Estimates, from a fitted model

Columns: ML-estimated thermal expansion coefficient [ppm/°C]; ML-estimated Debye temperature [K]; ML-estimated room-temperature thermal conductivity [W/(m K)]; ML-estimated volume per atom V₀ [Å³]; ML-estimated highest Γ-point phonon frequency [cm⁻¹]
Rb5MnF9, 27 230 1.01 18.63 482
B$_{2}$As, 6.7 604 99 11.85 1064
Hf$_{5}$Mn$_{0.16}$Si$_{2.98}$C$_{0.02}$, 9 333 11.1 18.17 390
Mg$_{2}$Te$_{3}$NiSO$_{12}$, 14 368 1.55 13.10 1006
FeBTe$_{3}$ (No. 167), 13 204 2.16 23.2 683
Ca2GaSiN, 14 432 3.19 19.94 634
Sm3Eu4Sc3O15, 8 429 3.37 13.64 648
LiGa$_{0.98}$In$_{0.02}$Te$_{2}$, 10 191 3.99 29.2 341
K0.98Na0.02AlSiO4, 12 499 2.72 14.38 1052
HoCr3Bi4O12, 9 365 1.23 12.76 716
SrTiF$_{6}$, 11 341 2.02 13.67 650
Zr(TeO4)2, 4.9 489 5.6 12.31 906
Cr$_{2.9}$Pt$_{1.1}$, 10 384 5.5 13.09 285
Zn$_{0.51}$Cu$_{1.49}$, 17 327 214 12.31 238
Ag2ICl, 22 106 0.213 27.8 164
LaTlO$_{3}$, 10 313 2.40 15.18 575